Machine-learning estimates for known or invented materials (not calculations):

## InAlO2 (Pna21)
ML-r2SCAN and r2SCAN+rVV10 results
ε∞: 5.35

## Cs4KSiBiAs2 (P2_1/m, #11)
ML-r2SCAN and r2SCAN+rVV10 results
ε∞: 6.13

## BaGd2O4 (Pnma)
ML-HSE06 results
ε∞: 3.93

## NaSiSe2 (C2/m, #12)
ML-r²SCAN results
high-frequency dielectric constant ε∞ (r2SCAN): 4.70

## Ca5Mn8O13 (R3m, #160)
ML-HSE06, on the structure from r2SCAN+U results
ε∞: 4.00

## Mg2Fe2P3O14 (C2/c, #15)
ML-HSE06, on the structure from r2SCAN+U results
ion-clamped dielectric constant from the HSE06 hybrid functional: 3.72

## Sr2Pt[Al(OH)4]2(OH)4 (P-1)
ML-HSE06 results
ε∞: 2.77

## Rb2NaNpSe5S (P-1, #2)
ML-r2SCAN and r2SCAN+rVV10 results
ε∞: 5.97

## InBF6 (C2/m, #12)
ML-r²SCAN results
high-frequency dielectric constant ε∞ (r2SCAN): 2.05

## TlYS2 (R-3m, #166)
ML-r²SCAN results
high-frequency dielectric constant ε∞ (r2SCAN): 6.58

## Tb3AlS6 (Cmc2_1, #36)
ML-HSEsol results
ε∞: 5.57

## Li2BaSe2 (P-3m1, #164)
ML-r²SCAN results
high-frequency dielectric constant ε∞ (r2SCAN): 4.47

## AgBiSe2 (Fd-3m, #227)
ML-HSE06 results
ε∞: 16.3

## GaNbO4 (I4_1/a, #88)
ML-r²SCAN results
ε∞: 5.24

## CaLaAgSeS2 (Pnma)
ML-HSE06 results
ε∞: 6.18

## Ba6(BP4O16)(PO4) (I-4c2, #120)
ML-HSE06 results
ε∞: 2.65

## AgBe6Rb11Pb24 (C2/m)
ML-r²SCAN results
high-frequency dielectric constant ε∞ (r2SCAN): 12.3

## LuAlFeAg4IrO8 (Cc, #9)
ML-HSE06, on the structure from r2SCAN+U results
ε∞: 5.70

## HgZnAsBr (Pmma, #51)
ML-r2SCAN and r2SCAN+rVV10 results
ε∞: 6.24

## Tb4GaSbS9 (P1, #1)
ML-PBEsol+U, on the structure from r2SCAN results
ε∞: 7.80

## Sc2AsIrO6 (Cmc2_1, #36)
ML-HSEsol results
ε∞: 4.78

## SrZn3F8 (Cm, #8)
ML-r²SCAN results
ε∞: 2.25

## CsClF (I4/mmm, #139)
ML-r2SCAN and r2SCAN+rVV10 results
ε∞: 2.66

## Cs4PbU3O12 (Im-3m, #229)
ML-HSE06, on the structure from r2SCAN results
ion-clamped dielectric constant from the HSE06 hybrid functional: 4.34